# Predictions of a model fitted to DFT for real and hypothetical materials (not simulated directly)

With ML-r2SCAN+rVV10 with HSE06 band edges, we obtain for the niobium (110)/germanium dioxide (110) (rutile type) interface an electron injection barrier of 0.49 eV.